Machine-learning estimates, not calculations

Crystal; System; Method; Diffusion barrier [eV]
3C-SiC; Zr on C moving with a neighbouring V_C with charge +4; ML-predicted HSE06; 5.51